Calculated results with some random noise added

crystal; case; method; complex binding energy (Fermi level at the conduction band minimum, positive if bound) [eV]
monoclinic HfO₂; substitutional La on the Hf site adjacent to substitutional La on the Hf site; approximate HSE06; 0.17